This document contains no calculations or measurements, only machine-learned estimates of what each named method would give. Some random noise has been added.

With the ML-HSE06 functional, the binding energy E_b (isolated defects minus complex) for neutral pair from neutral constituents for an O vacancy neighboring a substitutional Sb impurity at the Zn site (V_O–Sb_Zn) in InGaZnO₄ (P2/m, an ordered alloy) works out to 1.7 eV.
ML-HSE06 predicts the binding energy (positive if they attract) (between neutral defects) for a vacancy of Cd next to Al on Cd's site in zinc-blende CdTe (F-43m) to be 1.4 eV.
Within ML-HSE06, the defect-pair binding energy for Si occupying one Se site in the first coordination shell of a vacant Se site in single-layer MoSe2 (remark: all defects neutral) comes to 1.89 eV.
For As on B's site next to vanadium on B's site in BN (F-43m), the association energy (neutral defects, positive = bound) expected from ML-HSE06 is 0.9 eV.
Density functional theory with ML-HSE06 puts the E_bind (neutral defects, positive = bound) for As replacing P neighboring S at an interstitial site (As_P–S_i) in ZB InP at 0.09 eV.
ML-HSE06 | a nearest-neighbor C_O–v_Cu pair in cuprite Cu2O | association energy for neutral pair from neutral constituents (> 0 is attractive) | -0.10 eV
ML-HSE06 predicts the pair binding energy for neutral pair from neutral constituents (energy released on pairing) for Te replacing O adjacent to interstitial S in tetragonal SrTiO3 (#140) to be 0.6 eV.
Going by ML-HSE06, the binding energy (positive if they attract) (between neutral defects) for the Be_W–Ga_W center in 2H-WS₂ (P6₃/mmc) should be 0.9 eV.
As for the 1NN complex of an extra Mn atom on the monolayer with S occupying one Se site in single-layer MoSe2, the neutral-pair binding energy with ML-HSE06 comes out at -0.3 eV.
For the Zr-vacancy pair (Zr_i–V_O) in cubic Y2O3, the pairing energy (energy cost of separating the pair) for neutral defects expected from ML-HSE06 is about 1.6 eV.
For a pair made of an interstitial C atom and a vanadium-for-Ga substitution in CuAu-type In₀.₅Ga₀.₅As (modeled as an ordered alloy), the pairing energy (positive means attraction) for neutral pair from neutral constituents expected from ML-HSE06 is about 2.1 eV.
